IrO2 (100) deposited on YOF (0001), coincidence cell 2 by ML-r2SCAN+rVV10 with HSE06 band edges (remark: this method failed a lab check) → electron barrier 4.12 eV
SrHCl (001) on a Ba2PCl (01-12) substrate by ML-r2SCAN+rVV10 with HSE06 band edges → valence offset (film less substrate) -3.35 eV